ML-r2SCAN+rVV10 gives the protactinium gold sulfide Pa2AuS4 [C2/m] a formation energy from the elements of -1.52 eV atom⁻¹.